Machine-learning estimates, not calculations

We ran ML-estimated hybrid DFT (HSE06) on a Li-on-Al substitution next to the F interstitial in theta-alumina and found that its complex binding energy for Li_Al^0 + F_i^0 → (Li_Al–F_i)^0 (positive = bound) is 1.54 eV.
We ran ML-predicted hybrid DFT (HSE06) on an In-on-Sn substitution next to the Cu interstitial in cassiterite (tin dioxide) and found that its complex binding energy for In_Sn^-1 + Cu_i^+2 → (In_Sn–Cu_i)^+1 (positive = bound) is 1.21 eV.
We ran ML-estimated hybrid DFT (HSE06) on a Cd-on-Si substitution next to a P-on-Si substitution in quartz (silica) (P3221) and found that its complex binding energy for Cd_Si^-2 + P_Si^-1 → (Cd_Si–P_Si)^-3 (positive = bound) is -0.29 eV.
We ran surrogate hybrid DFT (HSE06) on Sn on Zr's site next to a vacancy of O in monoclinic ZrO2 (P21/c) and found that its complex binding energy for Sn_Zr^0 + V_O^+2 → (Sn_Zr–V_O)^+2 (positive = bound) is 0.42 eV.
When As on Hf's site next to W on Hf's site in monoclinic HfO2 (P21/c) is calculated with ML-estimated hybrid DFT (HSE06), the complex binding energy for As_Hf^-3 + W_Hf^-1 → (As_Hf–W_Hf)^-4 (positive = bound) is -0.2 eV.
When an Ag-on-C substitution next to a N-on-C substitution in 4H-silicon carbide (P63mc) is calculated with estimated hybrid DFT (HSE06), the complex binding energy for Ag_C^-2 + N_C^+1 → (Ag_C–N_C)^-1 (positive = bound) is 1.37 eV.
When a Cl-on-As substitution next to a La-on-In substitution in CuAu-I ordered GaInAs2 (ordered arrangement of the alloy atoms) is calculated with estimated hybrid DFT (HSE06), the complex binding energy for Cl_As^+2 + La_In^0 → (Cl_As–La_In)^+2 (positive = bound) is 0.33 eV.
When a P-on-O substitution next to a Cu vacancy in Cu2O (cuprous oxide) (Pn-3m) is calculated with surrogate hybrid DFT (HSE06), the complex binding energy for P_O^-1 + V_Cu^-1 → (P_O–V_Cu)^-2 (positive = bound) is -0.2 eV.
When Sn on Si's site next to interstitial H in β-Si3N4 (P63/m) is calculated with ML-hybrid DFT (HSE06), the complex binding energy for Sn_Si^-2 + H_i^-1 → (Sn_Si–H_i)^-3 (positive = bound) is -0.71 eV.
When a substitutional N atom next to the N interstitial in cubic diamond (carbon) is calculated with surrogate hybrid DFT (HSE06), the complex binding energy for N_C^0 + N_i^-1 → (N_C–N_i)^-1 (positive = bound) is 2.66 eV.
We ran ML-hybrid DFT (HSE06) on a C-on-Ga substitution next to a Ti-on-Ga substitution in alpha-gallium nitride and found that its complex binding energy for p-type limit, EF = Ev (positive = bound) is -0.16 eV.
We ran ML-hybrid DFT (HSE06) on an Ag-on-Si substitution next to the Mn interstitial in ZrSiO4 (zirconium silicate) (I41/amd) and found that its complex binding energy for neutral defects (positive = bound) is 7.11 eV.
We ran estimated hybrid DFT (HSE06) on a substitutional Ag atom next to a substitutional Al atom in silicon-I and found that its complex binding energy for Ag_Si^+1 + Al_Si^-1 + h⁺ → (Ag_Si–Al_Si)^+1 (positive = bound) is 1.32 eV.
When Mn on Al's site next to a vacancy of Al in wurtzite AlN (P63mc) is calculated with ML-predicted hybrid DFT (HSE06), the complex binding energy for Mn_Al^-1 + V_Al^-3 → (Mn_Al–V_Al)^-4 (positive = bound) is -1.37 eV.
We ran ML-predicted hybrid DFT (HSE06) on a Mg-on-Ga substitution next to a Te-on-O substitution in monoclinic gallium oxide and found that its complex binding energy for Mg_Ga^-1 + Te_O^+4 → (Mg_Ga–Te_O)^+3 (positive = bound) is 2.2 eV.
We ran ML-predicted hybrid DFT (HSE06) on a Si-on-Mo substitution next to the Fe interstitial in 2H-molybdenum disulfide and found that its complex binding energy for neutral defects (positive = bound) is 2.86 eV.
We ran ML-hybrid DFT (HSE06) on an As-on-In substitution next to a W-on-In substitution in InGaZnO4 (IGZO) (P2/m) (ordered arrangement of the alloy atoms) and found that its complex binding energy for EF = Ev + Eg/2 (positive = bound) is -1.21 eV.
We ran surrogate hybrid DFT (HSE06) on the C interstitial next to the Ni interstitial in 3C-gallium phosphide and found that its complex binding energy for neutral defects (positive = bound) is 0.94 eV.
When a K-on-In substitution next to the Mn interstitial in cubic indium phosphide (F-43m) is calculated with estimated hybrid DFT (HSE06), the complex binding energy for EF = Ev + Eg/2 (positive = bound) is 1.52 eV.
When a C-on-O substitution next to a Mg-on-Sc substitution in cubic scandium oxide is calculated with ML-predicted hybrid DFT (HSE06), the complex binding energy for neutral defects (positive = bound) is 3.03 eV.
When Nb on Ti's site next to Zn on Ti's site in anatase TiO2 (I41/amd) is calculated with ML-hybrid DFT (HSE06), the complex binding energy for n-type limit, EF = Ec (positive = bound) is 0.28 eV.
When a C-on-Al substitution next to a Ti-on-Al substitution in B3 aluminum arsenide is calculated with ML-estimated hybrid DFT (HSE06), the complex binding energy for EF = Ev + Eg/2 (positive = bound) is 0.21 eV.
We ran ML-hybrid DFT (HSE06) on an In-on-B substitution next to a Si-on-B substitution in BN (boron nitride) (F-43m) and found that its complex binding energy for neutral defects (positive = bound) is 0.11 eV.
We ran ML-hybrid DFT (HSE06) on Cd on In's site next to a vacancy of In in bixbyite In2O3 (Ia-3) and found that its complex binding energy for neutral defects (positive = bound) is 1.25 eV.
We ran ML-estimated hybrid DFT (HSE06) on a Ba-on-Hf substitution next to a Na-on-Si substitution in hafnon (hafnium silicate) and found that its complex binding energy for Ba_Hf^-1 + Na_Si^0 → (Ba_Hf–Na_Si)^-1 (positive = bound) is 1.76 eV.
When a C-on-La substitution next to a Nb-on-La substitution in A-lanthanum oxide is calculated with ML-hybrid DFT (HSE06), the complex binding energy for C_La^-4 + Nb_La^0 → (C_La–Nb_La)^-4 (positive = bound) is 1.41 eV.